At the ML-r2SCAN level, orthorhombic AlIr3Sr4 in No. 25 shows a plasma frequency of 2.52 eV.
At the ML-r2SCAN level, tetragonal Ga5Rh in No. 140 shows a plasma frequency of 3.84 eV.
At the ML-r2SCAN level, CeAlGa3 in I-42m shows a plasma frequency of 3.56 eV.
According to ML-r²SCAN+rVV10, FeVTe2 in P3m1 has a plasma frequency of 1.61 eV.
According to ML-r²SCAN+U, orthorhombic O8SnTaV2 in No. 65 has a plasma frequency of 0.80 eV.
At the ML-r2SCAN level, rhombohedral Fe9HfW2 in No. 166 shows a plasma frequency of 2.78 eV.
At the ML-r2SCAN level, Hf5TaC4 in C2/m shows a plasma energy in r2SCAN of 2.84 eV.
According to ML-r2SCAN, monoclinic Ni2Pd3Zn4 in No. 12 has a plasma frequency of 5.38 eV.
At the ML-r2SCAN level, orthorhombic CuSi4Ti2 in No. 63 shows a plasma frequency of 2.91 eV.
According to ML-r2SCAN, trigonal NbVZn in No. 164 has a plasma frequency of 2.62 eV.
At the ML-r2SCAN level, tetragonal Al4Nb in No. 87 shows a plasma frequency of 4.59 eV.
According to ML-r2SCAN, Ti9ZnAl2 in Pmm2 has a plasma energy in r2SCAN of 2.07 eV.
At the ML-r2SCAN level, rhombohedral O12Sc6V in No. 148 shows a plasma frequency of 0.98 eV.
According to ML-r2SCAN, cubic Ga2La2Pt3 in No. 199 has a plasma frequency of 2.60 eV.
According to ML-r2SCAN, tetragonal Au4GaPt4 in No. 87 has a plasma frequency of 5.20 eV.
According to ML-r2SCAN, triclinic GePdRh in No. 2 has a plasma frequency of 3.79 eV.